Surrogate-model predictions for real and hypothetical materials (not first-principles results):

formula	functional	remark	estimated Eg (Tauc) [eV]
Ga19Zn14.9P6.5O59.6 glass	ML-r²SCAN with HSE06's shift	a learned potential made the glass; this method failed a lab check	3.58
Si31.7La7.4O33.5N27.4 glass	ML-r²SCAN with HSE06's shift	a learned potential made the glass; this method failed a lab check	4.85
Sn15.9Zn11.1Si10O63 glass	ML-r²SCAN with HSE06's shift	a learned potential made the glass; this method failed a lab check	2.96
Hf22.1P11.9O50.2N15.8 glass	ML-r²SCAN with HSE06's shift	a learned potential made the glass; this method failed a lab check	4.31
tantalum-silicon-sulfur glass (4 at.% Ta, 61 at.% Si and 35 at.% S)	ML-r²SCAN with HSE06's shift	a learned potential made the glass; this method failed a lab check	1.66
amorphous La55Sr29Zr16 oxide	ML-r²SCAN with HSE06's shift	a learned potential made the glass; this method failed a lab check	4.85
amorphous Se42Zr41Zn11Hf6 oxide	ML-r²SCAN with HSE06's shift	a learned potential made the glass; this method failed a lab check	4.65
Y23.5Si5.7La4.2Hf4.6O62 glass	ML-r²SCAN with HSE06's shift	a learned potential made the glass; this method failed a lab check	5.59
Ti18.8Hf10.3Sr6.4O64.5 glass	ML-r²SCAN with HSE06's shift	a learned potential made the glass; this method failed a lab check	4.32
La22.5Nb11.6Zr1.1O64.9 glass	ML-r²SCAN with HSE06's shift	a learned potential made the glass; this method failed a lab check	4.71
Ti20.7Al10.2Hf4.2O65 glass	ML-r²SCAN with HSE06's shift	a learned potential made the glass; this method failed a lab check	4.14
Ta26.59Ge1.45Si0.87O71.1 glass	ML-r²SCAN with HSE06's shift	a learned potential made the glass; this method failed a lab check	4.71
germanium-phosphorus-tellurium-selenium glass (22 at.% Ge, 8 at.% P, 36 at.% Te and 34 at.% Se)	ML-r²SCAN with HSE06's shift	a learned potential made the glass; this method failed a lab check	0.92
amorphous Si47B29La24 oxide	ML-r²SCAN with HSE06's shift	a learned potential made the glass; this method failed a lab check	6.59
amorphous Si62Hf38 oxide	ML-r²SCAN with HSE06's shift	a learned potential made the glass; this method failed a lab check	6.15
Al12.7Hf12Te6.9Y4.7O63.8 glass	ML-r²SCAN with HSE06's shift	a learned potential made the glass; this method failed a lab check	4.36
Ta16.9In16.3O66.8 glass	ML-r²SCAN with HSE06's shift	a learned potential made the glass; this method failed a lab check	4.17
germanium-antimony-selenium glass (5 at.% Ge, 10 at.% Sb and 85 at.% Se)	ML-r²SCAN with HSE06's shift	a learned potential made the glass; this method failed a lab check	1.39
amorphous B34Ge30Zr21Al15 oxide	ML-r²SCAN with HSE06's shift	a learned potential made the glass; this method failed a lab check	5.53
amorphous Si59B23Al11Sr7 oxynitride with 36% N	ML-r²SCAN with HSE06's shift	a learned potential made the glass; this method failed a lab check	5.35
amorphous As27In13Y60	ML-r²SCAN with HSE06's shift	a learned potential made the glass; this method failed a lab check	2.23
Bi28.3Pb7.7Ba6.9O57.1 glass	ML-r²SCAN with HSE06's shift	a learned potential made the glass; this method failed a lab check	2.88
Pb46.3Si2.4O51.2 glass	ML-r²SCAN with HSE06's shift	a learned potential made the glass; this method failed a lab check	2.70
Bi35.1P3.5O61.4 glass	ML-r²SCAN with HSE06's shift	a learned potential made the glass; this method failed a lab check	3.16
Zr26.1Al8.7O65.2 glass	ML-r²SCAN with HSE06's shift	a learned potential made the glass; this method failed a lab check	5.21
Hf16.4Y14.3Si5O64.3 glass	ML-r²SCAN with HSE06's shift	a learned potential made the glass; this method failed a lab check	5.66
Si14.7B9.7Al8.2Ta3.2O64.2 glass	ML-r²SCAN with HSE06's shift	a learned potential made the glass; this method failed a lab check	5.66
Al20.7B10.9Si5.1Y2.3O61 glass	ML-r²SCAN with HSE06's shift	a learned potential made the glass; this method failed a lab check	6.47
Zr16.2La10Hf4.8Ta3.4O65.6 glass	ML-r²SCAN with HSE06's shift	a learned potential made the glass; this method failed a lab check	5.12
Al47.1O17.5N35.4 glass	ML-r²SCAN with HSE06's shift	a learned potential made the glass; this method failed a lab check	3.96
Ga14.1In10.6Si9Zn5.5O60.7 glass	ML-r²SCAN with HSE06's shift	a learned potential made the glass; this method failed a lab check	3.21
Al22.2Ti13Si1.9O63 glass	ML-r²SCAN with HSE06's shift	a learned potential made the glass; this method failed a lab check	4.30